Estimated by a model fitted to DFT

Within surrogate r²SCAN+rVV10, P42/nmc Nb4O5(100) on P4/mmm FePt(101) is found to have an interface separation energy of 3.57 J m-2.

Within surrogate r²SCAN+rVV10, titanium disilicide (111) [Fddd]/orthorhombic Y₃Ge₄(001) is found to have an interface separation energy of 2.02 J m-2.

β-TeO₃(112̄0)/M-LiTa₃O₈(110) was studied in surrogate r²SCAN+rVV10, where its interface separation energy equals 1.02 J m-2.

hexagonal YCu₅(101̄0)/tetragonal zirconium dihydride (101) was studied in surrogate r²SCAN+rVV10, where its interface separation energy equals 2.25 J m-2.

Within surrogate r²SCAN+rVV10, trigonal magnesium iodide (0001)/tetragonal Ba₂ZnN₂(001) is found to have an interface separation energy of 0.35 J m-2.

I41/amd NbBO4(100) on R-3 ScCl3(0001) was studied in surrogate r²SCAN+rVV10, where its interface separation energy equals 0.24 J m-2.

body-centered cubic molybdenum(111)/monoclinic hexaindium heptasulfide (001) was studied in surrogate r²SCAN+rVV10 (remark: this method failed a lab check: work of separation), where its interface separation energy equals 2.7 J m-2.

Within surrogate r²SCAN+rVV10, tetragonal Zr₅Te₄(110)/cubic scandium arsenide (100) is found to have an interface separation energy of 1.03 J m-2.

Within surrogate r²SCAN+rVV10, Pm-3m ZrIr3(111) on P3221 SiO2(10-10) (remark: this method failed a lab check: work of separation) is found to have an interface separation energy of 3.16 J m-2.

Within surrogate r²SCAN+rVV10, tetragonal yttrium disilicide (001)/hexagonal magnesium(0001) is found to have an interface separation energy of 1.79 J m-2.

Within surrogate r²SCAN+rVV10, tetragonal SrGa₄(112)/cubic yttrium antimonide (100) is found to have an interface separation energy of 1.08 J m-2.

cubic zirconium carbide (100)/trigonal tin diselenide (0001) was studied in surrogate r²SCAN+rVV10 (remark: this method failed a lab check: work of separation), where its interface separation energy equals 1.18 J m-2.

Within surrogate r²SCAN+rVV10, tetragonal Ta₂Ni(110)/orthorhombic scandium aluminate (110) (remark: this method failed a lab check: work of separation) is found to have an interface separation energy of 3.1 J m-2.

Pnnm CrB4(100) on Pnma IrGe(011) was studied in surrogate r²SCAN+rVV10, where its interface separation energy equals 4.1 J m-2.

Within surrogate r²SCAN+rVV10, cubic lanthanum monoselenide (100)/orthorhombic chrome carbide (101) is found to have an interface separation energy of 2.49 J m-2.

rhombohedral trinickel diselenide (101̄1)/cubic silicon(110) was studied in surrogate r²SCAN+rVV10 (remark: this method failed a lab check: work of separation), where its interface separation energy equals 1.54 J m-2.

Within surrogate r²SCAN+rVV10, Fm-3m Co2FeAl(110) on I4/m Zr5Te4(100) is found to have an interface separation energy of 1.39 J m-2.

Rh(111) on TaSi2(0001) (C40 structure) was studied in surrogate r²SCAN+rVV10 (remark: this method has passed no lab check, and failed one on pairs that react), where its work of interfacial separation per unit area equals 5.2 J m-2.

I-42d MgSiAs2(100) on C2/m SrBi2O4(100) was studied in surrogate r²SCAN+rVV10, where its interface separation energy equals 0.64 J m-2.

rhombohedral perovskite LaCuO₃(112̄0)/tetragonal Ba₄Sb₂O(001) was studied in surrogate r²SCAN+rVV10 (remark: this method failed a lab check: work of separation), where its interface separation energy equals 1.63 J m-2.

Within surrogate r²SCAN+rVV10, Mo(110) on YTaO4(−111) (M′-fergusonite structure) (remark: this method failed a lab check: a work of adhesion's change between two substrates) is found to have a work of interfacial separation per unit area of 1.68 J m-2.

Within surrogate r²SCAN+rVV10, orthorhombic platinum digermanide (110)/hexagonal zirconium diboride (112̄0) is found to have an interface separation energy of 2.72 J m-2.

Within surrogate r²SCAN+rVV10, orthorhombic Y₃Ge₄(001)/tetragonal dicobalt boride (110) is found to have an interface separation energy of 3.49 J m-2.

cubic YPd₃(110)/L-Mg₂NF(001) was studied in surrogate r²SCAN+rVV10 (remark: this method failed a lab check: work of separation), where its interface separation energy equals 1.78 J m-2.